Machine-learning estimates, not calculations

## 3C-silicon carbide, indium–zinc complex (In(C)–Zn(Si))
ML-HSE06 results
remark: shallow levels aren't counted
transition level ε(-/2-) measured from the VBM: 2.2 eV

## monoclinic ordered Hf0.5Zr0.5O2 (Pc, No. 7), hafnium–zirconium complex (Hf(O)–Zr(Hf)), ordered alloy structure
surrogate HSE06 results
association energy (energy released on pairing) for EF at the CBM: 0.85 eV